Formula & Functional & Remark & Work of separation [J/m²] \\
\hline
two-layer Li$_2$MgSe$_2$O$_6$(H$_2$O)$_2$ & ML-r²SCAN+rVV10 & this method failed a lab check & 0.320 \\
bilayer Pt2CoS4 & ML-r²SCAN+rVV10 & this method failed a lab check & 0.522 \\
two-layer TaSe$_2$Br$_2$ & ML-r²SCAN+rVV10 & this method failed a lab check & 0.231 \\
two-layer PbLa$_2$Se$_4$ & ML-r²SCAN+rVV10 & this method failed a lab check & 0.317 \\
two-layer ScPS$_4$ & ML-r²SCAN+rVV10 & this method failed a lab check & 0.229 \\
two-layer CaHBr & ML-r²SCAN+rVV10 & this method failed a lab check & 0.278 \\
two-layer SiSb$_2$Te$_4$ & ML-r²SCAN+rVV10 & this method failed a lab check & 0.329 \\
two-layer In$_2$GeI$_2$ & ML-r²SCAN+rVV10 & this method failed a lab check & 0.215 \\
two-layer BaPS$_3$ & ML-r²SCAN+rVV10 & this method failed a lab check & 0.238 \\
two-layer Ge$_2$SeS & ML-r²SCAN+rVV10 & this method failed a lab check & 0.442 \\
two-layer Pd$_2$BiTe$_2$ & ML-r²SCAN+rVV10 & this method failed a lab check & 0.599 \\
bilayer InS & ML-r²SCAN+rVV10 & this method failed a lab check & 0.244 \\